Approximate values from a learned model for materials that may not exist (not calculations).

formula & space group & system & method & remark & result \\
\hline
orthorhombic Sc$_{3}$SbO$_{7}$ & C222$_{1}$ & - & ML-DFT (r2SCAN) & - & Debye characteristic temperature 658 K \\
SbTeSe2 & P1 & - & ML-r2SCAN and r2SCAN+rVV10 & - & lattice contribution to the static dielectric constant 5.6 \\
MgZnSe2 & I-42d & Al on Zn's site, in the growth that favours it most & ML-r2SCAN+rVV10 with HSE06 band edges & further charges may be stable & defect formation energy at the valence band maximum (q = +1) -1.92 eV \\
monoclinic SbBiO$_{3}$ & Cc & - & ML-r2SCAN+rVV10 and r2SCAN & - & Fröhlich coupling constant α for holes 3.3 \\
monoclinic PtSr$_{2}$P & P2$_{1}$/m & - & ML-r2SCAN+rVV10 & - & minimum plasma frequency 1.41 eV \\
Ca2SmSc5Te8 & C2/m & - & ML-r2SCAN+rVV10 & - & ρ 5.62 g/cm³ \\
AgPtRhO4 & P2/m & - & ML-r2SCAN, of the electrons alone, at long wavelengths & - & n 2.92 \\
orthorhombic Co$_{3}$Rh$_{13}$ & Cmm2 & - & ML-DFT (r2SCAN) & - & ε$_{2}$^inter(2 eV) 32.5 \\